- rubidium lanthanum yttrium selenide (Rb2LaYSe4) (P2/m, No. 10): ML-HSE06 estimated band gap 2.84 eV
- bromine(V) fluoride (Pnma, No. 62), (301) surface plane: ML-r2SCAN E_surf 0.06 J/m²
- aluminium monotelluride (P6_3/mmc, No. 194), In replacing Te: ML-HSE06 (remark: further charges may be stable) (0/−) level relative to the valence band maximum 0.49 eV
- Mg3Zn2In2Se8 (R3m), (01-15) surface, from the bulk band edges: ML-HSE06 ionization energy 5.94 eV
- Li2Mg6C7O21 (P1, No. 1): ML-r2SCAN estimated band gap 5.71 eV
- YB12/GaN(000-1) Schottky junction: ML-r2SCAN with HSE06 band edges (remark: this method failed a lab check) Schottky barrier to the conduction band -0.08 eV
- Ca2Al4Cu6H6O3F16 (C2/c): ML-r2SCAN+U+rVV10 formation energy from the elements -2.45 eV per atom
- Ba-Pt-In compound BaPtIn5 (P4/mmm, No. 123): ML-r2SCAN formation energy from the elements -0.47 eV per atom
- MgBeSi2As4 (I-4, No. 82), Ga replacing Si, under the most favorable growth conditions for the defect: ML-r2SCAN with HSE06 band edges (remark: further charges may be stable) formation energy with the Fermi level at midgap 0.06 eV
- niobium nickel phosphide (Nb10NiP5) (I422, No. 97): ML-r2SCAN formation energy from the elements -0.87 eV per atom
- TiNi on AlGaN2(000-1): ML-r2SCAN areal energy density of the interface -0.76 J/m²
- largely disordered Ru3Rh on amorphous HfO2 with 2 O/nm² between them: ML-r2SCAN (remark: a learned potential made the glass; this method failed a lab check) Φm,eff 4.79 eV
- amorphous Zr79Zn12La9 oxynitride with 34% N: ML-r2SCAN with HSE06's shift (remark: a learned potential made the glass; this method failed a lab check) estimated Tauc gap 3.27 eV
- Zn2SeS (P3m1, No. 156), Rh replacing Zn: ML-HSE06 (remark: further charges may be stable) (0/−) level relative to the valence band maximum 1.91 eV
- barium silver phosphide (BaAg2P2) (I4/mmm, No. 139), (001) surface plane: an ML model of the study of adsorption in HSE06+D4 (starting from r2SCAN's structures) HSE06-D4 adsorption energy of HCOO -2.47 eV
- silver yttrium gold selenide (AgY2AuSe4) (Pmc2_1, No. 26), (010) surface plane: ML-r2SCAN E_surf 0.37 J/m²
- cadmium zirconium fluoride (Cd2ZrF8) (I-42m, No. 121): ML-r2SCAN electron effective mass 0.55 m_0
- CaHfO3/LaxBi1−xScO3 (x = 0.5) interface, pseudomorphic on KTa0.25Nb0.75O3(001): an ML model of a dielectric-dependent hybrid+SOC (remark: this method failed a lab check) valence band offset ΔEv (positive if lower in La0.5Bi0.5ScO3) -1.31 eV
- BaMg3O4 (R-3m), (01-18) surface: an ML model of the study of adsorption in HSE06+D4 (starting from r2SCAN's structures) HSE06-D4 adsorption energy of CO -0.84 eV
- glassy Sb0.31As0.28S0.27Ga0.14: ML-r2SCAN+D3 (remark: a learned potential made the glass) estimated band gap excluding tail states 1.28 eV
- glassy Hf0.67Al0.33O1.83: ML-r2SCAN+rVV10 (remark: a learned potential made the glass) Young's modulus E 155 GPa
- Hf(0001) on B-ended TiB2(0001) (aluminium diboride structure): ML-r2SCAN+rVV10 (remark: this method failed a lab check) interface separation energy 6.39 J/m²
- La-Mg-Rh compound La3MgRh (C2/m, No. 12): ML-r2SCAN shear modulus μ 14.6 GPa
- Cd2TeS (R3m), (11-20) surface: ML-r2SCAN+rVV10 ionization energy 5.61 eV